compound; symmetry; theory; remark; result
MnCoNi; P3̄m1; ML-r²SCAN; -; unscreened plasma frequency 5.3 eV
amorphous 69.3SiO₂-30.7Al₂O₃ (mol%); -; ML-r2SCAN with HSE06's shift; "a learned potential made the glass; this method failed a lab check"; estimated Tauc band gap 6.3 eV